According to ML-r²SCAN, LaSc2Sn6 (space group P6/mmm) has a lowest bulk plasmon energy of 13.5 eV. At the ML-r2SCAN+U level, trigonal CaNiCoF₆ (space group P-31c, trigonal) shows an energy offset ΔE to the next same-spin valence band of 0.000 eV. At the ML-r²SCAN level, hexagonal LaGa₂ (space group P6/mmm, hexagonal) shows a reflectance at 450 nm of 45.0 %. At the ML-r2SCAN shifted to the HSE06 gap+SOC level, monoclinic Bi₄SnTe₇ (space group P2₁/m, monoclinic) shows a refractive index in the long-wavelength limit of 5.34. At the ML-vdW-DF3-opt2 level, orthorhombic Hf₂(CN₂)N₂ (space group Immm, orthorhombic) shows a net magnetic moment μ of 0.000 μB per atom. According to ML-r2SCAN+rVV10, CuAu(101) on WSi2(110) (molybdenum disilicide structure) (remark: this method failed a lab check) has a wetting angle θ of 13 deg. At the ML-r²SCAN level, Y2Ir2Cu (space group C2/c) shows an absorption cross section per unit volume of a small sphere in water from 400 to 700 nm of 13.2 μm²/μm³. According to ML-r²SCAN, tetragonal Zr₂In₁₅Ni₁₅Ge₈ (space group P4/mmm, tetragonal) has an electronic density of states at the Fermi level N(E_F) of 0.409 per eV per atom. According to ML-r2SCAN+rVV10 and r2SCAN, orthorhombic ordered Ga₀.₂Al₀.₈Sb (space group Imm2, orthorhombic) has a maximum thickness-mode electromechanical coupling coefficient k_t² of 0.14 %. At the ML-r²SCAN level, Ag2Pd5Ga (space group Pbam) shows an absorptive part of the interband relative permittivity at 1.5 eV of 25.3. At the ML-r²SCAN level, orthorhombic V₆CoSi₃Mo₁₀F₂ (space group Fmmm, orthorhombic) shows a lightness (L*) of 81.3. At the ML-r²SCAN level, hexagonal ThIrGa (space group P-62m, hexagonal) shows an absorptive part of the interband relative permittivity at 2 eV of 18.0.